Neural-network predictions for materials that may not exist (not calculations)

AgCr$_5$S$_8$ (C2/m), absolute temperature 300 K
functional: ML-DFT (r2SCAN)
frequency below which phonons contribute 50% of κ$_L$: 97 cm⁻¹

Zr$_3$In$_2$Br$_6$NCl$_3$ (Pbca), absolute temperature 300 K
functional: ML-DFT (r2SCAN)
frequency below which phonons contribute 50% of κ$_L$: 37 cm⁻¹